Estimates, from a fitted model

For each compound: ML-estimated Debye temperature [kelvin]; ML-estimated melting point [kelvin]; ML-estimated thermal conductivity κ [W/(m K)]; ML-estimated elastic modulus [GPa]; ML-estimated formation enthalpy [eV/atom]
Ga17Fe10, 358 1027 5.6 145 -0.18
W0.51Co0.49, 357 2038 39 307 -0.01
TbRh3N, 334 1763 15 206 -0.74
In5As2 (P63/mmc), 182 596 11 56 -0.10
KCSeBr, 144 544 1.1 14.8 -0.61
ZnGeSb0.02P1.98, 429 1289 25 129 -0.28
Sn5Se, 183 595 14 53 -0.17
CuNi2Se2, 257 1119 12 85 -0.30
BaGa3Pt, 241 1230 19 91 -0.69
Ba2Sr3Cu4Ni6As10, 244 1366 14 84 -0.65
SrCaB4 (F-43m), 622 2063 21 187 -0.33
Rb3KV2O8, 262 1147 1.3 38.5 -2.4
BiSnS2, 176 924 2.3 44.1 -0.42
CeNi2P2, 376 1772 10 189 -1.1
CeAgP2 (Pbcm, #57), 293 1552 2.9 113 -0.9
Sn0.736Ge0.184Se, 186 872 0.76 39.0 -0.41